non-crystalline iron-hydrogen (32 at.% Fe and 68 at.% H, 1.718 g/cc) / ML-r2SCAN+rVV10 (remark: a learned potential made the glass) / average nearest-neighbor bond length: 1.994 Å
amorphous Ta51Y44Ti5 / ML-r²SCAN (remark: a learned potential made the glass) / average nearest-neighbor bond length: 3.256 Å
non-crystalline Al-Nb-Hf-O (cation ratio Al:Nb:Hf = 40:32:28) / ML-r2SCAN+rVV10 (remark: a learned potential made the glass) / average nearest-neighbor bond length: 1.964 Å
non-crystalline Ti/Al-doped SiO2 (9 cation % Ti and 4 cation % Al) / ML-r2SCAN+rVV10 (remark: a learned potential made the glass) / average nearest-neighbor bond length: 1.639 Å